# Properties predicted by machine learning for real and hypothetical materials

cubic CsCdCl3 in Pm-3m by ML-r2SCAN+rVV10 and r2SCAN → polaron binding energy E_pol (electron) 60 meV